Estimated by a model fitted to DFT

{"compound": "HfZrO₄(001) [P-1] [baddeleyite (001)] deposited on Cd₂GeAs₄(001) [Pnma]", "method": "surrogate r2SCAN+rVV10", "work of interfacial separation [J/m2]": 0.7}
{"compound": "CuAu₃(111) [Pm-3m] deposited on Ba₃P₂O₈(0001) [R-3m]", "method": "surrogate r2SCAN+rVV10", "remark": "this method failed a lab check: work of separation", "work of interfacial separation [J/m2]": 0.5}
{"compound": "CrB(111) [Cmcm] deposited on CoSn(20-21) [P6/mmm]", "method": "surrogate r2SCAN+rVV10", "work of interfacial separation [J/m2]": 3.3}
{"compound": "PdSe₂(001) [Pbca] deposited on PrOI(001) [P4/nmm]", "method": "surrogate r2SCAN+rVV10", "work of interfacial separation [J/m2]": 0.3}
{"compound": "Nd(0001) [P6₃/mmc] deposited on W(110) [Im-3m]", "method": "surrogate r2SCAN+rVV10", "work of interfacial separation [J/m2]": 3.3}
{"compound": "WB(001) [I4₁/amd] deposited on ZrTe(11-20) [P-6m2]", "method": "surrogate r2SCAN+rVV10", "work of interfacial separation [J/m2]": 2.5}
{"compound": "Si(111) [Fd-3m] deposited on YTaO₄(010) [P2/c]", "method": "surrogate r2SCAN+rVV10", "work of interfacial separation [J/m2]": 1.2}
{"compound": "Pd₄Se(110) [P-42₁c] deposited on W₂B(001) [I4/mcm]", "method": "surrogate r2SCAN+rVV10", "work of interfacial separation [J/m2]": 5.1}
{"compound": "LaCuO₃(01-12) [R-3c] deposited on ZrSiSe(001) [P4/nmm]", "method": "surrogate r2SCAN+rVV10", "work of interfacial separation [J/m2]": 0.6}
{"compound": "I-4 Zr3Te(110) on Pm-3m MgAu(110)", "method": "surrogate r2SCAN+rVV10", "work of interfacial separation [J/m2]": 2.7}
{"compound": "Nb₃Ge(111) [Pm-3n] deposited on LaMg₃(100) [Fm-3m]", "method": "surrogate r2SCAN+rVV10", "work of interfacial separation [J/m2]": 2.5}
{"compound": "P213 RhSi(111) on F-43m BAs(111)B", "method": "surrogate r2SCAN+rVV10", "remark": "this method failed a lab check: work of separation", "work of interfacial separation [J/m2]": 3.2}
{"compound": "P6222 NbSi2(10-10) on C2/m Pt3Si(10-1)", "method": "surrogate r2SCAN+rVV10", "work of interfacial separation [J/m2]": 3.9}
{"compound": "HoNiSb(110) [F-43m] deposited on Gd₃NbO₇(100) [Cmcm]", "method": "surrogate r2SCAN+rVV10", "work of interfacial separation [J/m2]": 1.6}
{"compound": "GaP(100) [F-43m] deposited on LiCoO₂(10-14) [R-3m]", "method": "surrogate r2SCAN+rVV10", "work of interfacial separation [J/m2]": 1.2}
{"compound": "CoSi(111) [P2₁3] deposited on TmTl(111) [Pm-3m]", "method": "surrogate r2SCAN+rVV10", "work of interfacial separation [J/m2]": 3.1}
{"compound": "Ge(110) [Fd-3m] deposited on TlInSe₂(211) [I4/mcm]", "method": "surrogate r2SCAN+rVV10", "work of interfacial separation [J/m2]": 0.8}
{"compound": "Hf₅Ge₃(10-10) [P6₃/mcm] deposited on TaB(001) [Cmcm]", "method": "surrogate r2SCAN+rVV10", "work of interfacial separation [J/m2]": 5}
{"compound": "CrB(021) [Cmcm] deposited on FeAl₃Si₂(100) [Pbcn]", "method": "surrogate r2SCAN+rVV10", "work of interfacial separation [J/m2]": 4.4}
{"compound": "BAsO₄(100) [I-4] deposited on PtS(001) [P4₂/mmc]", "method": "surrogate r2SCAN+rVV10", "work of interfacial separation [J/m2]": 0.5}
{"compound": "Rh(100) [Fm-3m] deposited on KLaTe₂(11-20) [R-3m]", "method": "surrogate r2SCAN+rVV10", "remark": "this method failed a lab check: work of separation", "work of interfacial separation [J/m2]": 2}
{"compound": "Ba₂OTe(001) [P4/nmm] deposited on CaTiO₃(010) [Pnma]", "method": "surrogate r2SCAN+rVV10", "work of interfacial separation [J/m2]": 0.6}
{"compound": "Ti₂GaN(0001) [P6₃/mmc] deposited on TaS₂(0001) [P6₃/mmc]", "method": "surrogate r2SCAN+rVV10", "work of interfacial separation [J/m2]": 3.4}
{"compound": "Cu(111) on Mo-ended Mo3Si(001) (A15 structure)", "method": "surrogate r2SCAN+rVV10", "remark": "this method has passed no lab check, and failed one on pairs that react", "work of separation (WoS) [J/m2]": 3.1}
{"compound": "LaZn(111) [Pm-3m] deposited on Mo(110) [Im-3m]", "method": "surrogate r2SCAN+rVV10", "work of interfacial separation [J/m2]": 3}
{"compound": "interface between Fe(110) and Ta-terminated ε-TaN-type TaN(0001)", "method": "surrogate r2SCAN+rVV10", "remark": "this method has passed no lab check, and failed one on pairs that react", "work of separation (WoS) [J/m2]": 5.6}
{"compound": "Lu(10-11) [P6₃/mmc] deposited on ScB₂(11-20) [P6/mmm]", "method": "surrogate r2SCAN+rVV10", "work of interfacial separation [J/m2]": 3.6}
{"compound": "P4/nmm LaOBr(001) on P4/nmm BaHBr(001)", "method": "surrogate r2SCAN+rVV10", "work of interfacial separation [J/m2]": 0.2}
{"compound": "TmIn₃(111) [Pm-3m] deposited on CaMg₂Bi₂(0001) [P-3m1]", "method": "surrogate r2SCAN+rVV10", "remark": "this method failed a lab check: work of separation", "work of interfacial separation [J/m2]": 1}
{"compound": "Pm-3m HoRh(110) on P63/mmc MoS2(0001)", "method": "surrogate r2SCAN+rVV10", "remark": "this method failed a lab check: work of separation", "work of interfacial separation [J/m2]": 1.4}
{"compound": "RbCaF₃(110) [Pm-3m] deposited on AlSb(110) [F-43m]", "method": "surrogate r2SCAN+rVV10", "work of interfacial separation [J/m2]": 1.1}
{"compound": "V₃Si(100) [Pm-3n] deposited on Ta₄N₅(100) [I4/m]", "method": "surrogate r2SCAN+rVV10", "work of interfacial separation [J/m2]": 3.5}